Properties predicted by machine learning for possibly hypothetical materials (not calculations)

Calculations on HfH2Te (space group R3m) with ML-r2SCAN yield an electron effective mass m* of 0.35 m0.